Estimated by a model fitted to DFT

compound & functional & remark & work of separation [J/m²] \\
\hline
Pm$\bar{3}$m TbMg(100)/C2/c Ta$_2$O$_5$(110) junction & estimated r²SCAN+rVV10 & this method failed a lab check: work of separation & 2.73 \\
R$\bar{3}$c LaAlO$_3$(11$\bar{2}$0)/Pnma LaGaO$_3$(100) junction & estimated r²SCAN+rVV10 & - & 3.43 \\